A fitted model's guesses for possibly hypothetical materials (not first-principles results).

PrCuFe (P6̄2m); ML-r²SCAN; unscreened plasma frequency ω_p from the r²SCAN functional: 2.14 eV
Y₈GeIr₃S₃ (R3̄m); ML-r²SCAN; predicted energy band gap: 0.00 eV
Au7Si6O18 (R3); ML-r²SCAN; ΔH_f: -1.63 eV per atom
TeO₂ (tellurium dioxide) (Fdd2), substitutional nitrogen impurity at the oxygen site; ML-HSE06 (remark: further charges may be stable); (+/0) defect level above the top of the valence band: 1.07 eV
DyCuAgIn (F-43m), neutral Cu vacancy, Cu-rich; ML-r²SCAN; ΔE_f: 0.23 eV
R3̄m Sr₂NI(0001) with a P6/mmm BaAg₅(112̄1) overlayer; ML-r²SCAN+rVV10 (remark: this method failed a lab check); ideal work of separation: 0.46 J m⁻²
MgZn2-type ScRu₂; ML-r²SCAN+rVV10; predicted energy band gap: 0.00 eV
amorphous tellurium indium oxide (In/(Te+In) = 0.17); ML-r²SCAN (remark: a learned potential made the glass); ε_s: 20.5
Ac₂Ho₆Zn₃Te₄Au (Cmcm); ML-r²SCAN; shear modulus G: 33.7 GPa
Pm3̄m BaSnO₃(100)/Pm3̄m SrTiO₃(100) interface; ML-r²SCAN+rVV10 with HSE06 band edges; valence band offset ΔE_v (positive if lower in SrTiO₃): -0.50 eV
amorphous SiO2/HfO2 with an oxide layer of 75% Ti and 25% Ge; ML-r²SCAN (remark: a learned potential made the glass; this method failed a lab check; the HfO2 is largely crystalline); Vth change: -0.081 V
Cs2SeI6 (Fm-3m); ML-r²SCAN+rVV10 (remark: without LO-TO splitting); maximum zone-center phonon frequency (no LO-TO splitting): 167 cm-1